The numbers that follow are not calculations or measurements: all are machine-learned estimates of what the specified method would give. Some random noise has been added.

The binding energy of the complex (positive if bound) for neutral pair from neutral constituents that ML-predicted hybrid DFT (HSE06) assigns to Bi on Si's site next to interstitial Al in diamond cubic Si (Fd-3m) is -0.12 eV.
Note that the ML-predicted DFT (r2SCAN) best-site segregation energy (interface minus semiconductor interior) for an interstitial tantalum atom at the SiGe(100) face beneath a layer of V2Ga5 (remark: an idealized interface) is -1.69 eV.
The binding energy (positive if they attract) (between neutral defects) obtained with ML-predicted hybrid DFT (HSE06) for a substitutional O impurity at the Si site complexed with a substitutional H impurity at the Si site in zincblende SiGe (F-43m, modeled as an ordered alloy) is 1.8 eV.
The ML-predicted hybrid DFT (HSE06) attachment energy (one extra neutral interstitial joining a neutral cluster, positive if bound) for the Ge2V cluster in diamond cubic silicon (Fd-3m) with interstitial tantalum attached is 3.0 eV.
The ML-predicted DFT (r2SCAN) work of separation (relaxed, with the impurity staying on whichever surface gives the lower energy) for a film of tungsten(110) on ditantalum boride (101) (CuAl2 type) with hydrogen impurities at 4.6e14 cm⁻² at the interface (remark: not checked against measurements) is 3.85 J/m^2.
For a system consisting of a complex of one vacancy and four Bi on adjoining lattice sites in Si with an interstitial scandium atom attached, the ML-predicted hybrid DFT (HSE06) capture energy (drop in energy on adding one neutral interstitial to the neutral cluster) is 1.1 eV.
Question: For the ZrVSi (relaxed from COD 9008332)/silicon(110) interface with a single niobium interstitial (remark: an idealized interface), what is the best-site segregation energy (interface minus semiconductor interior) in ML-predicted DFT (r2SCAN)? Answer: -2.4 eV.
ML-predicted r2SCAN+rVV10 puts the work of separation for a layer of platinum(001) on a substrate of magnesium oxide (110) (rock salt type) with 0.45 ML of oxygen sandwiched between them (remark: this method failed a lab check: a work of adhesion's change between two substrates) at 2.2 J/m^2.
For the binding energy (neutral defects, positive means attraction) of a Pt–S defect pair (Pt_In–S_O) in bixbyite In2O3 (#206), ML-predicted hybrid DFT (HSE06) yields about 0.8 eV.
We consider As on O's site next to Na on Zn's site in InGaZnO4 (P2/m, an ordered alloy), for which the ML-predicted hybrid DFT (HSE06) association energy for neutral defects (isolated defects minus complex) is about 1.2 eV.
With ML-predicted hybrid DFT (HSE06), the complex binding energy (neutral defects, positive if bound) for Au on Si's site next to interstitial F in α-quartz SiO2 (P3221) is 1.7 eV.
